# Learned estimates of DFT results for possibly hypothetical materials (not first-principles results)

Formula, Symmetry, Method, Bulk modulus B0 [GPa]
Ba₁₂Zn₁₂Cu₂Au₅C₅, "C2/m, monoclinic", ML-r²SCAN+rVV10, 36.7